All results below come from a machine-learned surrogate that estimates what the named method would give; none is a calculation or measurement. Some random noise has been added.

What does ML-r²SCAN give for the segregation energy per dopant atom of an interface between amorphous HfO2 and Ge(001) containing the Si_Ge substitutional defect (remark: an idealized interface; a learned potential made the glass)? -1.9 eV.
The bulk-to-interface transfer energy (dopant energy at the best interface site minus that in the semiconductor) that ML-r²SCAN assigns to an extra palladium atom between lattice sites where amorphous Dy2O3 meets SiGe(001) (remark: an idealized interface; a learned potential made the glass) is -0.9 eV.
In ML-r²SCAN, the interfacial segregation energy associated with one niobium atom in an interstitial position at the interface of SiGe(001) with an overlayer of amorphous Al0.6Hf0.4O1.7 (remark: an idealized interface; a learned potential made the glass) is -0.36 eV.
For the CoSi2/Ge(110) interface with interstitial sulfur (remark: an idealized interface), the ML-r²SCAN interfacial segregation energy (energy at the preferred interface site, taking the semiconductor interior as zero) is about -1.24 eV.
ML-r²SCAN best-site segregation energy for interstitial chlorine at the junction of amorphous SiN0.52O1.22 and Si(001) (remark: an idealized interface; a learned potential made the glass): about -4.33 eV.
With exchange and correlation described by ML-r²SCAN, the minimum segregation energy (interface minus semiconductor interior, at the most favourable site) for zinc at a site normally held by Si placed at the Pt-on-Si(110) interface (remark: an idealized interface) is -2.3 eV.
For a substitutional boron atom at the boundary between Si(110) and a film of ScCo (remark: an idealized interface), ML-r²SCAN gives the segregation energy (negative when the best interface site is more stable than a site inside the semiconductor) as -1.1 eV.
The ML-r²SCAN best-site segregation energy (interface minus semiconductor interior) for an interstitial nitrogen atom at the boundary between Ge(111) and a film of Ru (hcp) (remark: an idealized interface) is -2.1 eV.
For lithium at an interstitial site at an interface site in the amorphous SiO2/Si(001) stack (remark: an idealized interface; a learned potential made the glass), the segregation energy per atom (most stable interface position minus a position inside the semiconductor) at the ML-r²SCAN level of theory is -1.75 eV.
Applied to interstitial chlorine at the boundary between SiGe(001) and a film of NiSi (remark: an idealized interface), ML-r²SCAN gives the interfacial segregation energy (energy at the preferred interface site, taking the semiconductor interior as zero) as -2.7 eV.
When a single selenium atom replacing Si sitting between the amorphous HfO2 film and the Si(001) surface (remark: an idealized interface; a learned potential made the glass) is treated with ML-r²SCAN, the best-site segregation energy (interface minus semiconductor interior) is about -0.7 eV.
ML-r²SCAN | beryllium on the Si sublattice located at the SiGe(110)/Ba (bcc) boundary (remark: an idealized interface) | minimum segregation energy (interface minus semiconductor interior, at the most favourable site) | -1.06 eV
